Machine-learning estimates, not calculations

surrogate HSE06 gives a defect pair of hafnium-site nickel and hafnium-site lithium (NiHf–LiHf) in monoclinic HfO2 (space group P2_1/c) (remark: shallow levels aren't counted) a (5-/6-) CTL above the VBM of 5.65 eV.
ML-HSE06 predicts that a defect pair of a vacancy on the aluminum sublattice and aluminum-site boron (VAl–BAl) in alpha-Al2O3 (space group R-3c) (remark: shallow levels aren't counted) has a (3+/2+) CTL above the VBM of 0.17 eV.
ML-estimated HSE06 predicts that Be on C's site next to vanadium (V, which isn't a vacancy) on C's site in 3C-SiC (space group F-43m) (remark: shallow levels aren't counted) has a (+/0) CTL above the VBM of 0.88 eV.